Fm-3m Co2FeSi(100)/P4mm BaTiO3(100) interface, lattice match 3 / ML-r²SCAN+rVV10 (remark: this method failed a lab check) / work of separation: 2.98 J/m²
Pd4NiRh6As6(211) slab (Im-3m) / ML-RPBE / adsorption energy of CH3 by RPBE: 0.79 eV